Surrogate-model predictions

At the ML-predicted r2SCAN+rVV10 level, P-6m2 TaN(10-10) on Fm-3m Ac(111) shows an interfacial work of separation of 2.49 J m-2. According to ML-predicted r2SCAN+rVV10, R-3m Sr2NI(11-20) on Immm Rb2PtS2(011) has an interfacial work of separation of 0.32 J m-2. According to ML-predicted r2SCAN+rVV10, Fm-3m potassium bromide (110) grown on P4₂/mnm tin dioxide (100) has an interfacial work of separation of 0.67 J m-2. According to ML-predicted r2SCAN+rVV10, Ccce AuSn₄ (010) grown on Fm-3m strontium telluride (100) (remark: this method failed a lab check: work of separation) has an interfacial work of separation of 0.48 J m-2. At the ML-predicted r2SCAN+rVV10 level, P63/mmc Ru(0001) on Pnma Sb2S3(100) (remark: this method failed a lab check: work of separation) shows an interfacial work of separation of 2.16 J m-2. At the ML-predicted r2SCAN+rVV10 level, Fm-3m scandium monoselenide (100) grown on Pnnm ruthenium diarsenide (101) (remark: this method failed a lab check: work of separation) shows an interfacial work of separation of 1.98 J m-2. At the ML-predicted r2SCAN+rVV10 level, Fd-3m HfW2(110) on Im-3m Ra(110) shows an interfacial work of separation of 1.99 J m-2. According to ML-predicted r2SCAN+rVV10, Fd-3m germanium (110) grown on P2₁/c tricalcium tungstate (10-1) has an interfacial work of separation of 1.24 J m-2. According to ML-predicted r2SCAN+rVV10, P6₃/mmc Ti₂InN (0001) grown on Fm-3m potassium sulfide (111) (remark: this method failed a lab check: work of separation) has an interfacial work of separation of 0.51 J m-2. According to ML-predicted r2SCAN+rVV10, Pbcn ditungsten carbide (010) grown on Pbcn dimolybdenum carbide (010) has an interfacial work of separation of 7.56 J m-2. At the ML-predicted r2SCAN+rVV10 level, Pnnm Ti₂Se (110) grown on P2₁/c Pt₅Se₄ (001) shows an interfacial work of separation of 3.06 J m-2. According to ML-predicted r2SCAN+rVV10, P4/mmm FePt(001) on Pnma Bi2S3(100) (remark: this method failed a lab check: work of separation) has an interfacial work of separation of 2.14 J m-2. At the ML-predicted r2SCAN+rVV10 level, P6/mmm titanium diboride (0001) grown on P6₃/mmc lithium peroxide (0001) (remark: this method failed a lab check: work of separation) shows an interfacial work of separation of 10.42 J m-2. According to ML-predicted r2SCAN+rVV10, P6₃/mmc zirconium (10-10) grown on Pm-3m ScRh₃ (100) has an interfacial work of separation of 5.65 J m-2. At the ML-predicted r2SCAN+rVV10 level, P6₃/mmc cadmium (10-10) grown on I4₁md tantalum arsenide (103) shows an interfacial work of separation of 1.16 J m-2. According to ML-predicted r2SCAN+rVV10, Fd-3m silicon (111) grown on I4/mmm terbium oxytelluride (101) has an interfacial work of separation of 1.48 J m-2. At the ML-predicted r2SCAN+rVV10 level, Cmcm Zr₃AlN (001) grown on I4/m barium calcium tungstate (112) (remark: this method failed a lab check: work of separation) shows an interfacial work of separation of 1.96 J m-2. According to ML-predicted r2SCAN+rVV10, Fddd titanium disilicide (010) grown on P6₃/mmc trititanium aluminide (10-10) has an interfacial work of separation of 3.76 J m-2. At the ML-predicted r2SCAN+rVV10 level, Pnma hafnium monosilicide (210) grown on Pmc2₁ InGaN₂ (010) [wurtzite (10-10)] (remark: this method failed a lab check: work of separation) shows an interfacial work of separation of 2.42 J m-2. At the ML-predicted r2SCAN+rVV10 level, Fm-3m yttrium dodecaboride (110) grown on Pnma cobalt monoboride (001) shows an interfacial work of separation of 4.21 J m-2. According to ML-predicted r2SCAN+rVV10, the scandium (0001)–Ti-terminated 211 MAX-structured Ti₂AlN (0001) interface (remark: this method has passed no lab check, and failed one on pairs that react) has an interfacial work of separation of 3.6 J m-2. At the ML-predicted r2SCAN+rVV10 level, Pnma platinum silicide (101) grown on P6/mmm NdGa₂ (0001) shows an interfacial work of separation of 3.02 J m-2. According to ML-predicted r2SCAN+rVV10, Imm2 Cu₂SnTe₃ (010) grown on P2₁3 iron monosilicide (110) (remark: this method failed a lab check: work of separation) has an interfacial work of separation of 1.98 J m-2. According to ML-predicted r2SCAN+rVV10, P63/mmc C(0001) on P63mc Ru7B3(0001) has an interfacial work of separation of 1.22 J m-2. At the ML-predicted r2SCAN+rVV10 level, Pm-3n tungsten (111) grown on Fd-3m LaMg₂ (111) shows an interfacial work of separation of 3.43 J m-2. According to ML-predicted r2SCAN+rVV10, P63/mmc Cd(10-11) on Fd-3m HfW2(100) has an interfacial work of separation of 3.14 J m-2. At the ML-predicted r2SCAN+rVV10 level, Fm-3m dirhodium phosphide (111) grown on Fm-3m sodium chloride (110) (remark: this method failed a lab check: work of separation) shows an interfacial work of separation of 0.56 J m-2. According to ML-predicted r2SCAN+rVV10, R-3m diyttrium carbide (0001) grown on P6/mmm hafnium diboride (0001) has an interfacial work of separation of 4.27 J m-2. At the ML-predicted r2SCAN+rVV10 level, Fm-3m silver (111) grown on Pnma lanthanum ferrite (100) (remark: this method failed a lab check: work of separation) shows an interfacial work of separation of 0.85 J m-2. According to ML-predicted r2SCAN+rVV10, Pnma dinickel silicide (100) grown on Pnnm iron diselenide (010) (remark: this method failed a lab check: work of separation) has an interfacial work of separation of 1.96 J m-2. At the ML-predicted r2SCAN+rVV10 level, P6222 TaGe2(0001) on Pm-3m SmRh(111) shows an interfacial work of separation of 3.38 J m-2. At the ML-predicted r2SCAN+rVV10 level, Fm-3m calcium (100) grown on Fm-3m nickel disilicide (111) shows an interfacial work of separation of 2.29 J m-2.